Q: What does ML-DFT-r2SCAN give for Ni2GeB9Au5 (I4/m)?
A: The interband ε2 at 5 eV is 7.65.